Estimates, from a fitted model

For each compound: ML-estimated volume per atom [Å³]; ML-estimated maximum zone-centre phonon frequency [cm⁻¹]; ML-estimated Debye characteristic temperature [K]; ML-estimated thermal conductivity [W m⁻¹ K⁻¹]
VSrN₅: 14.5 1700 353 3.86
Er4Co13C4: 12.1 550 396 9.3
LiZn4B3O9: 10.9 1300 439 3.74
B₂H₁₄Zr₆S₂Br₄O₇: 14.7 2700 269 1.81
HoNi2Pb: 17.4 210 239 14.8
PtHgS₃: 21 370 185 3.94
H₅PdC₄STe₀.₆O₂.₄F₃: 12.8 3100 198 1.41
CoInNd₃S₇ [P6₃]: 22 380 269 1.09
SrPH3O5: 10.9 2800 401 1.27
CaRb₉B₁₅CO₃₀: 14.0 1600 362 1.66
TlSr₀.₂Ba₁.₈SbO₆: 14.7 730 391 2.60
Mg₀.₈₅H₀.₁₅: 19.6 590 429 92
Al₆Mn₂Sc₃: 16.8 380 502 11.7
GaMo₂Si₂: 14.2 460 528 13.2
Yb2Co12As7: 13.4 330 341 2.14
CuFeK₂F₇: 14.2 580 345 2.01
Cd₄CsP₃: 26 260 210 1.45
YBa₂ClO₃: 20 540 300 1.83
La₅CdSi₁.₈Ir₀.₂: 30 230 194 0.82
V₀.₉₅Pt₀.₀₅ [Im3̄m]: 13.8 300 402 27.4
Co₂Al₅La: 16.7 390 470 16.3
O₁₇Si₄Y₆ [P2/c]: 13.0 1000 526 4.30
H₄WPCl₆: 19.2 2000 170 1.62
AgB0.75Au0.25F4: 13.6 1100 177 0.76